Machine-learning estimates, not calculations

ML-predicted HSE06 run on 4H-SiC (P63mc), vanadium (V, which isn't a vacancy) on Si's site next to vanadium (V, which isn't a vacancy) on Si's site (remark: shallow levels aren't counted) finished: donor level (0/+) above E_v = 0.93 eV
ML-HSE06 run on monoclinic HfO2, Lu_{Hf}–N_{O} pair (remark: shallow levels aren't counted) finished: transition level (2-/+) above E_v = 2.08 eV
ML-predicted HSE06 run on diamond cubic Si, V_{Si}–Cr_{i} pair (remark: shallow levels aren't counted) finished: acceptor level (-/0) above E_v = 0.75 eV